# Output of a DFT surrogate

[ML-r2SCAN] Ti₂CaO₅ in Pmmn: hydrostatic bulk modulus = 75 GPa
[ML-r2SCAN] InAuF₆ in P3̄1c: r2SCAN Eg w/o SOC = 1.98 eV
[ML-r2SCAN] Al₃RhAs₈ in R3̄: C12 = 54 GPa
[ML-r²SCAN+rVV10] LaCaAsS in R3m: phonon free energy at 1000 K = -403 meV per atom
[ML-r²SCAN+rVV10] Im-3m Ta(110) on F-43m InAs(110): shortest film–substrate distance = 2.56 Å
[ML-r²SCAN+U] Ba2La2NiTe2O12 in R-3: phonon free energy at 50 K = 59.7 meV per atom
[ML-r²SCAN+rVV10] P41212 TeO2(101) on Fm-3m CdF2(110): dipole-induced potential shift at the interface = 0.11 eV
[ML-r²SCAN, against HSE06's band edges] CdZnSi2Sb4 in I-4, Cu on Cd's site: energy separation between the deepest defect level and the nearest band edge = 0.153 eV